Predictions of a model fitted to DFT for possibly hypothetical materials (not first-principles results).

crystal, symmetry, case, theory, remark, result
PbS₆Sr₅, "C2/m, No. 12", -, ML-r2SCAN and r2SCAN+rVV10, -, electronic contribution to the dielectric constant 5.0
a-Si₀.₇Y₀.₃O₁.₈₅/InSb insulator-semiconductor interface, -, -, ML-r2SCAN with hybrid band edges, a learned potential made the glass; this method failed a lab check, ΔE_c (barrier for electrons) 4.3 eV
junction between MgS₀.₈₇₅Se₀.₁₂₅ and AlAs₀.₇₅P₀.₂₅ on a (001) GaAs substrate, -, -, ML-HSE06 with spin–orbit coupling, this method failed a lab check, valence-band offset (MgS₀.₈₇₅Se₀.₁₂₅ minus AlAs₀.₇₅P₀.₂₅) -1.9 eV
LiC (101) [Immm]/ZrS₂ (0001) [P-3m1], -, -, ML-r2SCAN+rVV10, this method failed a lab check, work of separation (WoS) 0.3 J m-2
a-Zn₀.₄₃Al₀.₄In₀.₁₇O₁.₂₈₅, -, -, ML-r2SCAN+rVV10, a learned potential made the glass, Young's modulus 110 GPa
(001) Bi₂₅Pb₂SbSe₂₇Th surface, "Cm, No. 8", -, ML-RPBE, -, RPBE adsorption energy of O 0.9 eV
Te impurity in Cu at T = 400 K, -, -, ML-DFT (r2SCAN), -, free energy of solute segregation to grain boundaries -1.0 eV
Mo₃Se₃Tb, "P6₃/m, No. 176", -, ML-DFT (r2SCAN), -, shear elastic modulus 41 GPa
KSbTeSe, P21/c, -, ML-DFT (r2SCAN), -, shear elastic modulus 8 GPa
inverse spinel magnesium gallate, "P4₁22, No. 91", -, "ML-r2SCAN, quasi-harmonic to first order", -, average linear CTE at room temperature (r2SCAN) 6 ppm/K
AgInSeTe, "Cc, No. 9", -, ML-r2SCAN+rVV10, -, r2SCAN-BTE orientationally averaged lattice thermal conductivity at room temperature in the isotopically pure limit 0.9 W/(m K)
As₃BiLa₆Te₂, "C2/m, No. 12", -, ML-r2SCAN+rVV10, -, shear elastic modulus 37 GPa
MgO (100) [Fm-3m] covered by NdHg (100) [Pm-3m], -, -, ML-r2SCAN+rVV10 with HSE06 band edges, this method failed a lab check; 4f levels left out, n-type Schottky barrier 2.0 eV
La9Bi2Se8, P2/m, (106) surface, ML-DFT (r2SCAN), -, E_vac − E_F 2.8 eV
crystalline Ru₃Ti on a-HfO₂, -, -, ML-DFT (r2SCAN), a learned potential made the glass, W_sep (unrelaxed) 2.9 J m-2
a-Al₀.₇₉In₀.₂₁O₁.₅, -, -, ML-r2SCAN with HSE06's shift, a learned potential made the glass; this method failed a lab check, predicted optical band gap E_g from the Tauc plot 4.0 eV
PbMoO4, P-1, (20-3) surface, ML-DFT (r2SCAN), -, γ_surf 0.3 J m-2
In₃MnNa₃O₈, "R-3m, No. 166", -, ML-r2SCAN+U and HSE06, -, electronic contribution to the dielectric constant 3.6
Bi₂Ge₂HfNa₂O₁₀, "P2₁/c, No. 14", -, "ML-r2SCAN+rVV10, without spin-orbit coupling, averaged at 300 K, over all directions", -, avg. m_h* 3 m_0
C₉H₁₃N₅O₆, "P-1, No. 2", -, ML-DFT (r2SCAN), -, static ε_r 4.5
Si (110) contacted by AuZn, -, -, ML-r2SCAN with HSE06 band edges, this method failed a lab check, n-type Schottky barrier 0.7 eV
K₂C₅O₅·2H₂O, "C2/c, No. 15", -, ML-r2SCAN and r2SCAN+rVV10, -, static ε_r 5.6
AlAs0.6875P0.3125/In0.0625Al0.9375As0.5P0.5 on GaAs(001), -, -, ML-HSE06 with spin–orbit coupling, this method failed a lab check, conduction-band offset (In₀.₀₆₂₅Al₀.₉₃₇₅As₀.₅P₀.₅ minus AlAs₀.₆₈₇₅P₀.₃₁₂₅) 0.0 eV
Zr4SnB2N2, P63mc, -, ML-DFT-PBEsol, -, incompressibility 195 GPa
(111) CoFeZr₂ surface, "Fm-3m, No. 225", -, ML-DFT (r2SCAN), -, E_vac − E_F 3.4 eV
C₆H₈AuN₃, "C2/m, No. 12", -, ML-hybrid DFT (HSE06), -, predicted band gap 3.4 eV
a-In₀.₂₂Ca₀.₁₆Te₀.₆₂, -, -, ML-r2SCAN+rVV10, a learned potential made the glass, Young's modulus 27 GPa
crystalline Pt3Ir on amorphous HfSiO4 with 2 O/nm² between them, -, -, ML-DFT (r2SCAN), a learned potential made the glass; this method failed a lab check, EWF 6.0 eV
(100) CaFe2O4-type NaO₄Rh₂ surface, -, -, ML-DFT-PBEsol, -, E_vac − E_F 3.5 eV
(301) B₂Mn₂Nb surface, "P4/mbm, No. 127", -, ML-DFT-PBEsol, -, E_vac − E_F 4.3 eV
CuAu(101) on MgCO3(10−14) (calcite structure), -, -, ML-r2SCAN+rVV10 with HSE06 band edges, -, n-type Schottky barrier 3.1 eV
(111) CoCrV₆ surface, "Pm-3, No. 200", -, ML-DFT (r2SCAN), -, E_vac − E_F 3.9 eV